Estimated by a model fitted to DFT

MgO (100) (Fm-3m) deposited on KAuO2 (010) (Pmmm) was studied in ML-estimated r²SCAN+rVV10, where its work of separation equals 0.21 J/m².

Within ML-estimated r²SCAN+rVV10, Fe (111) (Im-3m) deposited on Nb (111) (Im-3m) is found to have a work of separation of 4.78 J/m².

TlInS2 (0001) (P63/mmc) deposited on TlF3 (101) (Pnma) was studied in ML-estimated r²SCAN+rVV10, where its work of separation equals 0.92 J/m².

Bi2SiO5 (110) (Cmc21) deposited on BiOI (001) (P4/nmm) was studied in ML-estimated r²SCAN+rVV10, where its work of separation equals 0.23 J/m².